Estimates, from a fitted model

Table. ML-estimated band gap [eV].
Rb2AgBiBr6 [Fm-3m]: 2.09
CsSrAsSe3: 1.96
FeTi4(PSe4)6: 1.03
AgAsF6: 5.04
Ba3PN: 1.10
NaCuGa2O4: 2.54
Ba2CeCl7: 4.03
Rb2CdSb(SeH)Se3: 2.11
Y3As9Ge5O: 0.78
Li5AlS4: 4.50
Mo0.4Pd0.6CrO2: 1.50
LiGaGe3S8: 3.18
BiOCl0.88I0.12: 2.65
rhombohedral B2Se3 [R-3c, rhombohedral]: 2.23
Ba6Sr2V6GeO25: 3.38
Eu0.1H3O3Yb0.9: 4.27
Ga2CuHg4O8: 2.22
Sc3S2HO11: 6.00
Fe0.2Al1.8MgO4: 4.24
NaCd3.9Zn0.1P3: 1.08
Zn0.79Mn0.21Ga2Se4: 2.41
Zn2.6Cd0.4P2: 1.19
CsMgCl0.1Br2.9: 6.59
RbIn5Hg4S12: 2.06
Tb0.08Ce1.92Te3: 0.97
Cu0.16Li0.84GaO2: 3.10
Cd3N2: 0.41
InN0.98O0.02 [P63mc]: 0.86
NaNb0.54V0.46O3: 3.05
Cs2NdAg3Te4: 1.56
CdTe9: 0.61
tetragonal Cu1.99Cd0.824Zn0.206Sn0.99Te4 [I-4, tetragonal]: 0.76